ML estimates for known or invented materials.

Calculations on triclinic Ni7RhPt2 (P-1) with ML-r²SCAN yield a bulk modulus of 219 GPa.